B2 Cr1 Ta1 Zr1 in P1 was studied in ML-r2SCAN, where its lowest free-carrier plasma energy equals 2.13 eV.
Cl3 Cs1 Li1 Rb1 in Cmcm was studied in ML-r²SCAN+rVV10 shifted to the HSE06 gap, where its threshold energy for direct absorption of 1 per micrometer equals 6.55 eV.
Within ML-DD-r²SCANH with spin-orbit coupling, O8 Pb2 Sn1 Zr1 in I-4m2 is found to have a bandgap difference (lowest direct − fundamental, DD-r2SCANH) of 0.046 eV.
Ag2 Al1 S2 Se1 in Cmmm was studied in ML-r2SCAN, where its Fermi velocity vF (rms) equals 3.66 ×10⁵ m/s.